Machine-learning estimates, not calculations

| Formula | Theory | Remark | Work of separation [J/m²] |
|---|---|---|---|
| Fm-3m HfN(100) on P63/mmc PdTe(10-11) | ML-r2SCAN+rVV10 | - | 1.86 |
| Cr2AlC(10-10) deposited on Sb2Te(0001) | ML-r2SCAN+rVV10 | - | 0.95 |
| Cu3Sn(001) deposited on Ti3AlC(100) | ML-r2SCAN+rVV10 | - | 2.54 |
| TiW(111) [bcc (111)] deposited on Ir(111) | ML-r2SCAN+rVV10 | - | 5.48 |
| Fm-3m ZrB12(111) on P63mc AlN(10-10) | ML-r2SCAN+rVV10 | this method failed a lab check: work of separation | 2.89 |
| Ru4Si3(001) deposited on PtIn2(111) | ML-r2SCAN+rVV10 | - | 2.55 |
| ScB2(0001) deposited on Ru(10-11) | ML-r2SCAN+rVV10 | - | 5.89 |
| Ru4Si3(001) deposited on CaZnF4(101) | ML-r2SCAN+rVV10 | this method failed a lab check: work of separation | 1.3 |